Calculated results with some random noise added

approximate DFT-HSE06 predicts that an oxygen vacancy defect (VO) in ferroelectric orthorhombic HfO2 has a (+/0) CTL above the VBM of 3.86 eV.
approximate DFT-HSE06 predicts that Ca on Zr's site next to N on O's site in monoclinic ZrO2 [P21/c] (remark: the host may rearrange around Ca_Zr–N_O(0); Ca_Zr–N_O(-1) has rearranged away from the named sites; the host may rearrange around Ca_Zr–N_O(-1)) has a (0/-) CTL above the VBM of 2.22 eV.
approximate DFT-HSE06 predicts that a complex of a fluorine substitutional on oxygen and an oxygen vacancy defect (FO–VO) in alpha-Al2O3 [R-3c] has a (2+/+) CTL above the VBM of 3.64 eV.
approximate DFT-HSE06 gives a complex of substitutional gallium and substitutional zinc (GaSi–ZnSi) in Si a (0/-) CTL above the VBM of 0.64 eV.
approximate DFT-HSE06 predicts that Ga on Al's site next to Sc on Al's site in wurtzite AlN [P63mc] (remark: at or just beyond a band edge in HSE06) has a (0/-) CTL above the VBM of 5.62 eV.
approximate DFT-HSE06 gives a complex of a zirconium substitutional on lanthanum and a lanthanum vacancy defect (ZrLa–VLa) in hexagonal La2O3 (remark: the host may rearrange around Zr_La–v_La(+1); the host may rearrange around Zr_La–v_La(0)) a (+/0) CTL above the VBM of 0.39 eV.
approximate DFT-HSE06 gives a complex of a calcium substitutional on gallium and a germanium substitutional on gallium (CaGa–GeGa) in GaN a (+/0) CTL above the VBM of 0.65 eV.
approximate DFT-HSE06 gives a phosphorus substitutional on silicon (PSi) in β-Si3N4 a (+/-) CTL above the VBM of 4.57 eV.
approximate DFT-HSE06 gives a complex of an arsenic-on-gallium antisite defect and a silicon substitutional on gallium (AsGa–SiGa) in GaAs a (2+/+) CTL above the VBM of 0.71 eV.
approximate DFT-HSE06 gives a complex of substitutional boron and hydrogen at an interstitial site (B_{Ge}–H_{i}) in Ge (remark: at or just beyond a band edge in HSE06) a (0/2-) CTL above the VBM of 0.65 eV.
approximate DFT-HSE06 gives a complex of a fluorine substitutional on oxygen and a lanthanum substitutional on zirconium (FO–LaZr) in zircon-type ZrSiO4 (remark: F_O–La_Zr(-2) has rearranged away from the named sites; the host may rearrange around F_O–La_Zr(-2)) a (0/2-) CTL above the VBM of 4.74 eV.
approximate DFT-HSE06 predicts that a complex of an aluminum substitutional on germanium and a nitrogen substitutional on oxygen (AlGe–NO) in alpha-quartz GeO2 [P3121] has a (+/0) CTL above the VBM of 1.79 eV.